Estimates, from a fitted model

Each compound, then its ML-estimated volume per atom V₀ [Å^3]
NdNaGeO4 13.89
Ni0.1748Zn0.0152Fe2.805O4 10.26
Bi4HoBrO7 17.21